Estimated by a model fitted to DFT

| compound | functional | work of separation [J/m²] |
|---|---|---|
| Pbcn Mo2C(111) on I4/mmm VNi3(001) | ML-estimated r²SCAN+rVV10 | 4.85 |